Learned estimates of DFT results for known or invented materials:

Formula & Symmetry & Functional & Interband ε2 (5 eV) \\
\hline
Sc$_6$Mg$_2$P$_3$Se & C2/m, monoclinic & ML-r²SCAN & 8.1 \\
Y$_3$Sn$_3$Ir$_2$Au & C2/m, monoclinic & ML-r2SCAN+rVV10 & 9 \\
Sr$_9$Ni$_2$Ag$_8$Au$_3$ & P-3c1, trigonal & ML-r²SCAN & 3.0 \\
HfNbCr & Imma, orthorhombic & ML-r²SCAN & 9 \\
ZnAu$_2$ & I4/mmm, tetragonal & ML-r²SCAN & 4.5 \\
Rh2MnSi & Fm-3m & ML-r²SCAN & 10 \\
Ca$_6$MoBi$_2$ & Cmmm, orthorhombic & ML-r²SCAN & 5.7 \\
PaTc6Ge3 & P2/m & ML-r²SCAN & 13 \\
TlHfS2 & R-3m & ML-r2SCAN+rVV10 & 7.0 \\
Al$_4$FeIr$_2$Rh & P4/mmm, tetragonal & ML-r²SCAN & 7.2 \\
Nb$_2$CuGa$_3$ & P6$_3$/mmc, hexagonal & ML-r²SCAN & 13 \\
MgCu$_4$RuAu & Pmmm, orthorhombic & ML-r²SCAN & 5.9 \\
La$_8$Zn$_2$Al & C2/m, monoclinic & ML-r²SCAN & 4.3 \\
Ba$_2$Ag$_4$ZnSn$_3$ & P-4m2, tetragonal & ML-r²SCAN & 5.3 \\
LiTb6Mg22 & Fm-3m & ML-r²SCAN & 2.9 \\
SrCa$_2$Sn$_2$Ga$_2$ & R-3m, rhombohedral & ML-r²SCAN & 5.7 \\
YN$_2$Ge$_2$ & Cmcm, orthorhombic & ML-r²SCAN & 9 \\
Li$_8$CaMg$_3$Sn$_4$ & P2, monoclinic & ML-r²SCAN & 4.4 \\
HfScZn & P4/mmm, tetragonal & ML-r²SCAN & 6.4 \\
Mg2ZrAgGe2Pd9Pt9 & P4/mmm & ML-r²SCAN & 6.3 \\
Ba$_2$Se$_4$LaSb$_3$ & P-4m2, tetragonal & ML-r2SCAN+rVV10 & 7.8 \\
AgGe7Te16 & I-4 & ML-r2SCAN+rVV10 & 7.9 \\
Co$_8$Ni$_{23}$Os & P4/mmm, tetragonal & ML-r²SCAN & 4.7 \\
Y$_6$Mg$_5$Ti & Cmmm, orthorhombic & ML-r²SCAN & 4.3 \\
Sr$_3$Cu$_2$Si$_3$ & Cmcm, orthorhombic & ML-r²SCAN & 5.8 \\
Sc$_2$Ti$_3$Ru & R-3m, rhombohedral & ML-r²SCAN & 8.3 \\
Pt$_2$TeAl & P4/mmm, tetragonal & ML-r²SCAN & 7.5 \\
Al$_7$Zn$_{24}$GaCu$_{16}$ & Pmmn, orthorhombic & ML-r²SCAN & 4.6 \\
Cu$_5$F & Cmmm, orthorhombic & ML-r²SCAN & 4.6 \\
La$_8$PtIn$_2$ & C2/m, monoclinic & ML-r²SCAN & 5.7 \\
LaIr$_2$Al$_5$ & Immm, orthorhombic & ML-r²SCAN & 9 \\
Hf$_2$Mn$_3$Co & I-43m, cubic & ML-r²SCAN & 9 \\